Rough figures, taken from calculations and perturbed at random.

Our approximate DFT-r2SCAN estimate of the free energy of grain boundary segregation for nitrogen in tantalum at 600 K is -0.62 eV.
Q: What is the approximate DFT-r2SCAN free energy of grain boundary segregation for aluminum in palladium at 800 K? A: about -0.08 eV.
Approximate DFT-r2SCAN predicts the free energy of grain boundary segregation for indium in ruthenium at 400 K to be -0.66 eV.
Estimated free energy of grain boundary segregation for lithium in aluminum at 800 K (approximate DFT-r2SCAN): about -0.1 eV.
With approximate DFT-r2SCAN, the free energy of grain boundary segregation for phosphorus in titanium at 600 K is about -0.7 eV.
We report the approximate DFT-r2SCAN free energy of grain boundary segregation for Re in Rh at 500 K as about -0.14 eV.
Entry for rhodium in tantalum at 400 K: approximate DFT-r2SCAN free energy of grain boundary segregation = about -0.35 eV.
Property: free energy of grain boundary segregation; system: gallium in copper at 550 K; approximate DFT-r2SCAN value: about -0.3 eV.
Q: What is the approximate DFT-r2SCAN free energy of grain boundary segregation for selenium in platinum at 750 K? A: about -0.84 eV.
For lead in gold at 650 K, we find the approximate DFT-r2SCAN free energy of grain boundary segregation to be -0.75 eV.
Density functional theory with approximate DFT-r2SCAN puts the free energy of grain boundary segregation for ruthenium in titanium at 400 K at -0.77 eV.
We report the approximate DFT-r2SCAN free energy of grain boundary segregation for silicon in tungsten at 900 K as -1.5 eV.
The value we adopt for the approximate DFT-r2SCAN free energy of grain boundary segregation of gallium in gold at 650 K is about -0.3 eV.
We report the approximate DFT-r2SCAN free energy of grain boundary segregation for Se in Al at 600 K as -0.9 eV.
The approximate DFT-r2SCAN functional places the free energy of grain boundary segregation for palladium in platinum at 650 K at -0.11 eV.
The approximate DFT-r2SCAN result for the free energy of grain boundary segregation of S in Ni at 550 K is about -1.27 eV.
